Output of a DFT surrogate for possibly hypothetical materials

Calculations on the dilute limit of Cu doping in Sb in R$\bar{3}$m with ML-r2SCAN+rVV10 yield a heat of solution from its element of 1.1 eV.